## amorphous LaYOxNy (La:Y = 61:39, O:N = 52:48)
ML-r2SCAN with HSE06's shift results
remark: a learned potential made the glass; this method failed a lab check
estimated Tauc gap: 2.70 eV

## amorphous Hf0.54La0.23Al0.12Sn0.11O1.825
ML-r2SCAN with HSE06's shift results
remark: a learned potential made the glass; this method failed a lab check
estimated Tauc gap: 5.06 eV

## amorphous W0.55Ta0.45O2.775
ML-r2SCAN with HSE06's shift results
remark: a learned potential made the glass; this method failed a lab check
estimated Tauc gap: 4.07 eV

## amorphous LaSiYOxNy (La:Si:Y = 56:42:2, O:N = 81:19)
ML-r2SCAN with HSE06's shift results
remark: a learned potential made the glass; this method failed a lab check
estimated Tauc gap: 4.41 eV

## amorphous Y0.54Ge0.46O1.73
ML-r2SCAN with HSE06's shift results
remark: a learned potential made the glass; this method failed a lab check
estimated Tauc gap: 4.95 eV

## amorphous Si0.7P0.13Sr0.11Al0.06O1.925
ML-r2SCAN with HSE06's shift results
remark: a learned potential made the glass; this method failed a lab check
estimated Tauc gap: 7.12 eV

## amorphous SiWYOxNy (Si:W:Y = 44:34:22, O:N = 60:40)
ML-r2SCAN with HSE06's shift results
remark: a learned potential made the glass; this method failed a lab check
estimated Tauc gap: 3.54 eV

## amorphous HfSrInOxNy (Hf:Sr:In = 77:13:10, O:N = 87:13)
ML-r2SCAN with HSE06's shift results
remark: a learned potential made the glass; this method failed a lab check
estimated Tauc gap: 4.02 eV

## amorphous Si25Ge5Se70
ML-r2SCAN with HSE06's shift results
remark: a learned potential made the glass; this method failed a lab check
estimated Tauc gap: 2.10 eV

## a-(HfO2)0.629(B2O3)0.258(SiO2)0.113
ML-r2SCAN with HSE06's shift results
remark: a learned potential made the glass; this method failed a lab check
estimated Tauc gap: 5.92 eV

## amorphous AlZrOxNy (Al:Zr = 71:29, O:N = 59:41)
ML-r2SCAN with HSE06's shift results
remark: a learned potential made the glass; this method failed a lab check
estimated Tauc gap: 3.82 eV

## amorphous Si0.47P0.31La0.15Al0.07O2.045
ML-r2SCAN with HSE06's shift results
remark: a learned potential made the glass; this method failed a lab check
estimated Tauc gap: 6.83 eV